Surrogate-model predictions for real and hypothetical materials (not simulated directly)

monoclinic YLaBrCl2 (#12) / ML-r²SCAN+SOC / conduction-band spin-splitting coefficient α: 0.000 eV Å
triclinic C6H13F2NI2PtS (#2) / ML-r²SCAN+SOC / conduction-band spin-splitting coefficient α: 0.000 eV Å
monoclinic Ba3AsN (#14) / ML-r²SCAN+SOC / conduction-band spin-splitting coefficient α: 0.000 eV Å
orthorhombic Cs2LiBr3 (#71) / ML-r²SCAN+SOC / conduction-band spin-splitting coefficient α: 0.000 eV Å
orthorhombic SnMoO4 (#62) / ML-r²SCAN+SOC / conduction-band spin-splitting coefficient α: 0.000 eV Å
orthorhombic K8Tc3WCl24 (#25) / ML-r²SCAN+SOC / conduction-band spin-splitting coefficient α: 0.061 eV Å
monoclinic ZnAs22H28N6O8 (#8) / ML-r²SCAN+SOC / conduction-band spin-splitting coefficient α: 0.100 eV Å
CsLiHfTe3 (Cmcm) / ML-r²SCAN+SOC / conduction-band spin-splitting coefficient α: 0.000 eV Å